Calculated results with some random noise added

{"formula": "monoclinic HfO2", "sg": "P21/c", "case": "single N atom replacing O with one Li atom in an interstitial position as its nearest neighbour", "xc": "approximate HSE06", "complex binding energy, N_O(-1) + Li_i(+1) → N_O–Li_i(0) [eV]": 0.62}
{"formula": "wurtzite GaN", "sg": "P63mc", "case": "F interstitial adjacent to a single H interstitial", "xc": "approximate HSE06", "remark": "F_i–H_i can rearrange into a lower defect", "location of ε(+1/0) above the valence band edge [eV]": 0.41}